| compound | space group | functional | conduction spin splitting [meV] |
|---|---|---|---|
| KAcPo2 | R-3m | ML-r2SCAN+SOC | 0.0 |
| CaSb2O4 | C2/c, monoclinic | ML-r2SCAN+SOC | 0.0 |